MgCoCu4 [F-43m] by ML-r2SCAN -> modulus of elasticity in shear 56 GPa